Approximate values from a learned model for materials that may not exist:

[ML-r2SCAN+rVV10] Y5Bi4Te [Immm]: bulk modulus B = 61 GPa
[ML-r²SCAN] Sr2PtO3 [Immm]: bulk modulus B = 113 GPa
[ML-r²SCAN] orthorhombic VNi8As2 [#71]: bulk modulus B = 196 GPa
[ML-r²SCAN] hexagonal Co4SiC2Sb [#187]: bulk modulus B = 200 GPa
[ML-r²SCAN] tetragonal Pt2CuIn [#123]: bulk modulus B = 191 GPa
[ML-r²SCAN] orthorhombic Ti2Co4Ga3 [#65]: bulk modulus B = 165 GPa
[ML-r²SCAN] hexagonal ZrTiBi2 [#186]: bulk modulus B = 80 GPa
[ML-r2SCAN+rVV10] trigonal MnSSe [#156]: bulk modulus B = 27 GPa
[ML-r²SCAN] tetragonal Sc2NiAl4Ga2 [#139]: bulk modulus B = 98 GPa
[ML-r²SCAN] trigonal InAlWO6 [#163]: bulk modulus B = 180 GPa
[ML-r²SCAN] tetragonal CoRh5Al4 [#123]: bulk modulus B = 218 GPa
[ML-r²SCAN] monoclinic SrLaO3 [#12]: bulk modulus B = 92 GPa